At the ML-DFT (r2SCAN) level, the (201) facet of Ga2GeRh5 (Pbam) shows a WF of 4.80 eV.

At the ML-DFT (r2SCAN) level, amorphous Co60Ti26Hf14 oxide (remark: a learned potential made the glass) shows a low-frequency dielectric constant of 18.4.